Machine-learning estimates (not calculations)

Au2NiAl (P4/mmm) by ML-r2SCAN meta-GGA -> elastic stiffness constant C33 198 GPa
SrMgZr2ZnIn4 (P21/m) by ML-r2SCAN meta-GGA -> elastic stiffness constant C33 107 GPa
Ba3PS2 (Immm) by ML-r2SCAN meta-GGA -> elastic stiffness constant C33 71 GPa
Sc3S4 (Cmmm) by ML-r2SCAN meta-GGA -> elastic stiffness constant C33 154 GPa
BaHgGeS4 (Ama2) by ML-r²SCAN+rVV10 and r²SCAN -> elastic stiffness constant C33 80 GPa
LaPd2AuAg2 (P-3m1) by ML-r2SCAN meta-GGA -> elastic stiffness constant C33 148 GPa
ZnV2TaO6 (P-1) by ML-r²SCAN+U -> elastic stiffness constant C33 251 GPa
SrCo2Al5 (Immm) by ML-r2SCAN meta-GGA -> elastic stiffness constant C33 108 GPa
TmFe4Cu4P7 (P63mc) by ML-r2SCAN meta-GGA -> elastic stiffness constant C33 229 GPa
LaCu3Si3Tc5 (P4mm) by ML-r2SCAN meta-GGA -> elastic stiffness constant C33 212 GPa
Zr2Sc14Co12CuPt7 (P21) by ML-r2SCAN meta-GGA -> elastic stiffness constant C33 195 GPa
Ti3Pt4 (R-3) by ML-r2SCAN meta-GGA -> elastic stiffness constant C33 311 GPa
BaSrSnS2O2 (Ama2) by ML-r²SCAN+rVV10 and r²SCAN -> elastic stiffness constant C33 90 GPa
Bi8As3Te4Se (R-3m) by ML-r²SCAN+rVV10 -> elastic stiffness constant C33 54 GPa
SrAg2GeIr (Cmmm) by ML-r2SCAN meta-GGA -> elastic stiffness constant C33 152 GPa
BaAl6Sn4 (P-6m2) by ML-r2SCAN meta-GGA -> elastic stiffness constant C33 82 GPa